Estimated by a model fitted to DFT

We ran ML-estimated HSE06 on a complex of a B dopant on a Ce site and an O vacancy (B(Ce)–V(O)) in ceria (CeO2) (remark: shallow levels aren't counted) and found that its trap depth E_c − E_t (2+/+) is 2.69 eV.
We ran estimated HSE06 on a complex of a Ba dopant on a Zr site and Ni in an interstitial position (Ba(Zr)–Ni(i)) in monoclinic ZrO2 (remark: shallow levels aren't counted) and found that its trap depth E_c − E_t (3+/2+) is 4.47 eV.
We ran surrogate HSE06 on a complex of a Mn dopant on a Ga site and an Y dopant on a Ga site (Mn(Ga)–Y(Ga)) in wurtzite GaN (remark: shallow levels aren't counted) and found that its trap depth E_c − E_t (0/−) is 1.44 eV.
When a complex of an Al dopant on a Ga site and Be in an interstitial position (Al(Ga)–Be(i)) in beta-Ga2O3 is calculated with ML-estimated HSE06 (remark: shallow levels aren't counted), the trap depth E_c − E_t (2+/0) is 0.1 eV.
We ran ML-HSE06 on a complex of a Ti dopant on a Si site and Na in an interstitial position (Ti(Si)–Na(i)) in sinoite (Si2N2O) (remark: shallow levels aren't counted) and found that its trap depth E_c − E_t (−/2−) is 0.21 eV.
We ran estimated HSE06 on interstitial Fe next to interstitial Ni in hexagonal La2O3 [P-3m1] (remark: shallow levels aren't counted) and found that its trap depth E_c − E_t (−/2−) is 0.34 eV.
When Te on O's site next to interstitial F in alpha-SnO [P4/nmm] is calculated with surrogate HSE06 (remark: shallow levels aren't counted), the trap depth E_c − E_t (+/−) is 0.43 eV.
When a complex of an O vacancy and Li in an interstitial position (V(O)–Li(i)) in ordered Hf0.5Zr0.5O2 [Pc, No. 7] (ordered alloy) is calculated with surrogate HSE06 (remark: shallow levels aren't counted), the trap depth E_c − E_t (0/−) is 0.78 eV.
We ran ML-estimated HSE06 on Ga on Hf's site next to a vacancy of O in HfSiO4 [I41/amd] (remark: shallow levels aren't counted) and found that its trap depth E_c − E_t (−/3−) is 0.92 eV.
When a complex of Sn on a lattice site and K in an interstitial position (Sn(C)–K(i)) in C [Fd-3m, No. 227] is calculated with ML-estimated HSE06 (remark: shallow levels aren't counted), the trap depth E_c − E_t (+/−) is 0.18 eV.
When P on Si's site next to interstitial vanadium (V, which isn't a vacancy) in diamond cubic Si [Fd-3m] is calculated with ML-predicted HSE06 (remark: shallow levels aren't counted), the trap depth E_c − E_t (2+/+) is 0.65 eV.
When a complex of a N antisite on the Al site and a N vacancy (N(Al)–V(N)) in wurtzite AlN is calculated with estimated HSE06 (remark: shallow levels aren't counted), the trap depth E_c − E_t (3−/4−) is 0.02 eV.
When a complex of a Sc dopant on a B site and Cu in an interstitial position (Sc(B)–Cu(i)) in zinc-blende BN is calculated with ML-predicted HSE06 (remark: shallow levels aren't counted), the trap depth E_c − E_t (+/0) is 1.17 eV.
When a complex of a Sc dopant on a Sn site and a Si dopant on a Sn site (Sc(Sn)–Si(Sn)) in rutile SnO2 [P4_2/mnm, No. 136] is calculated with ML-estimated HSE06 (remark: shallow levels aren't counted), the trap depth E_c − E_t (2+/+) is 2.69 eV.
We ran estimated HSE06 on a complex of a Sn dopant on a Zn site and C in an interstitial position (Sn(Zn)–C(i)) in wurtzite ZnO [P6_3mc, No. 186] (remark: shallow levels aren't counted) and found that its trap depth E_c − E_t (2+/0) is 0.45 eV.
When As on Ga's site next to Hf on Ga's site in zinc-blende GaAs [F-43m] is calculated with ML-predicted HSE06 (remark: shallow levels aren't counted), the trap depth E_c − E_t (3+/2+) is 1.21 eV.